Estimated by a model fitted to DFT

3C-carborundum, vacancy-mediated oxygen diffusion on the silicon sublattice, 2- charge state by ML-estimated r2SCAN -> migration barrier 5.78 eV
monoclinic zirconium oxide, vacancy-mediated iodine diffusion on the oxygen sublattice, 1+ charge state by ML-HSE06 -> migration barrier 3.13 eV